Values estimated by a neural network for real and hypothetical materials:

When orthorhombic KRb2VP2F12 (space group Aem2) is calculated with ML-r2SCAN+U shifted to the HSE06 gap, the refractive index at 589 nm is 1.46.
We ran ML-r2SCAN on monoclinic CaLaAl3Ag4Rh (space group Pm) and found that its absorption of a small sphere in water (700 to 1350 nm) is 5.24 μm²/μm³.
When Cu3AgPt2S10 (space group C2221) is calculated with ML-r2SCAN+rVV10, the distance to the next conduction band of its spin is 0.04 eV.
When monoclinic MnPS3 (manganese phosphorus trisulfide) (space group C2/m) is calculated with ML-r2SCAN+rVV10, the log moment slope with log volume is 0.07.
We ran ML-r2SCAN on orthorhombic Ba8HoCd2P6Pt2 (space group Cmcm) and found that its wavelength (dip in reflectance) is 542 nm.
When monoclinic Ca2RuGe2 (space group C2/m) is calculated with ML-r2SCAN, the elastic constant (C33) is 115 GPa.
We ran ML-r2SCAN on CsKF2 (space group R-3m) and found that its distance to the next conduction band is 2.07 eV.
We ran ML-r2SCAN on tetragonal Zr2Tl3F3 (space group P4/mmm) and found that its interband ε2 (3 eV) is 8.0.
We ran ML-r2SCAN+rVV10 and r2SCAN on tetragonal Ag2GaAlSe4 (space group I-4) and found that its hole polaron binding is 18.9 meV.
When trigonal Ba2HOCl (space group P3m1) is calculated with ML-r2SCAN+rVV10, the cohesive energy is 4.51 eV/atom.
We ran ML-r2SCAN+rVV10 on trigonal VBiSe (space group P3m1) and found that its magnetic moment is 0.001 μB/atom.
When monoclinic RbTi2As5RhO18 (space group P21) (at T = 300 K) is calculated with ML-r2SCAN, the isochoric heat capacity is 2.04 MJ/(m³ K).